Learned estimates of DFT results for materials that may not exist:

## cubic BaSrHfNbO6 (F-43m), neutral O monovacancy, μ_O at the O-rich limit
ML-DFT (r2SCAN) results
formation energy: 6.9 eV

## NaTl2YBr6 (P21/c), neutral Y vacancy, Y-rich
ML-r2SCAN+rVV10 results
formation energy: 10.4 eV

## cubic MnTe2 (manganese ditelluride) (Pa-3), neutral Te monovacancy, μ_Te at the Te-rich limit
ML-r2SCAN+rVV10 results
formation energy: 1.4 eV

## monoclinic SrLaMnBiO6 (P2_1), neutral O monovacancy, μ_O at the O-rich limit
ML-r2SCAN+U results
formation energy: 2.9 eV

## monoclinic C7H4N3OTl (P2_1/c), neutral O monovacancy, μ_O at the O-rich limit
ML-DFT (r2SCAN) results
formation energy: 2.8 eV

## tetragonal ordered Mg0.25Hg0.75Se (I-42m), neutral Mg monovacancy, μ_Mg at the Mg-rich limit
ML-DFT (r2SCAN) results
formation energy: 4.2 eV

## Ti4NbFeGe3 (C2/m), neutral Ti vacancy, Ti-rich
ML-DFT (r2SCAN) results
formation energy: 2.0 eV

## rhombohedral HfNi6Si4 (R-3m), neutral Ni monovacancy, μ_Ni at the Ni-rich limit
ML-DFT (r2SCAN) results
formation energy: 0.9 eV

## In4Te3 (Pnnm), neutral In vacancy, In-rich
ML-r2SCAN+rVV10 results
formation energy: 0.5 eV

## trigonal Sc3NiCu2 (P-3m1), neutral Ni monovacancy, μ_Ni at the Ni-rich limit
ML-DFT (r2SCAN) results
formation energy: 1.4 eV

## CrIrS4 (P21/c), neutral Cr vacancy, Cr-rich
ML-DFT (r2SCAN) results
formation energy: 3.6 eV

## orthorhombic Sb7GeS5 (Cmcm), neutral Ge monovacancy, μ_Ge at the Ge-rich limit
ML-DFT (r2SCAN) results
formation energy: 0.3 eV

## FeCo9H4 (P-3m1), neutral Co vacancy, Co-rich
ML-DFT (r2SCAN) results
formation energy: 0.9 eV

## orthorhombic BaGa(PO4)2 (P2_12_12_1), neutral P monovacancy, μ_P at the P-rich limit
ML-r2SCAN+U results
formation energy: 10.6 eV

## orthorhombic Ca2Ir2Pd (Immm), neutral Pd monovacancy, μ_Pd at the Pd-rich limit
ML-DFT (r2SCAN) results
formation energy: 1.8 eV

## monoclinic Ca2V2Al (C2/c), neutral Ca monovacancy, μ_Ca at the Ca-rich limit
ML-DFT (r2SCAN) results
formation energy: 1.9 eV